Surrogate-model predictions

When Sc on the Si sublattice directly beside one Li atom in an interstitial position in α-quartz SiO2 is calculated with estimated HSE06 (remark: shallow levels aren't counted), the E(0/-2) − E_VBM is 7.45 eV.

We ran estimated HSE06 on W on Ga's site next to interstitial Cl in hexagonal GaN (remark: shallow levels aren't counted) and found that its thermodynamic +3/+2 level above the valence band is 0.83 eV.

We ran ML-predicted HSE06 on the B_Al-La_Al pair in α-Al2O3 (remark: shallow levels aren't counted) and found that its (-2/-4) level measured from the valence band maximum is 8.04 eV.

We ran ML-predicted HSE06 on a nearest-neighbor pair of interstitial Mn and a P atom occupying a C site in C (space group Fd-3m) (remark: shallow levels aren't counted) and found that its +1/0 level, VBM-referenced is 3.16 eV.

We ran ML-predicted HSE06 on one B atom in place of a host Hf atom directly beside Si occupying one O site in polar orthorhombic HfO2 (space group Pca21) (remark: shallow levels aren't counted) and found that its -2/-3 charge-state transition energy above the VBM is 3.86 eV.

We ran surrogate HSE06 on the nearest-neighbour configuration of Nb substituting for Ga and Cl substituting for O in β-Ga2O3 (remark: shallow levels aren't counted) and found that its thermodynamic +2/+1 level above the valence band is 3.01 eV.

When C substituting for B next to Re on the B sublattice in c-BN is calculated with ML-HSE06 (remark: shallow levels aren't counted), the +1/0 level, VBM-referenced is 4.07 eV.

We ran ML-HSE06 on the nearest-neighbour pair of a single P atom replacing N and Mn substituting for Al in wurtzite AlN (space group P63mc) (remark: shallow levels aren't counted) and found that its +2/+1 charge-state transition energy above the VBM is 1.01 eV.

When C occupying one In site immediately neighbouring the C-on-O substitution in bixbyite In2O3 is calculated with surrogate HSE06 (remark: shallow levels aren't counted), the (+5/+4) level measured from the valence band maximum is 1.69 eV.

We ran ML-estimated HSE06 on a nearest-neighbor pair of a N_i interstitial and Zr replacing a Sn atom in tetragonal rutile SnO2 (remark: shallow levels aren't counted) and found that its E(+2/+1) − E_VBM is 1.27 eV.

We ran ML-predicted HSE06 on the first-neighbour pair formed by Mg on the Zr sublattice and the Y_Zr substitutional defect in monoclinic ZrO2 (remark: shallow levels aren't counted) and found that its 0/-1 thermodynamic level (from VBM) is 0.99 eV.

We ran ML-HSE06 on Sb on Si's site next to Sc on Si's site in 4H-SiC (space group P63mc) (remark: shallow levels aren't counted) and found that its (+1/0) level measured from the valence band maximum is 0.16 eV.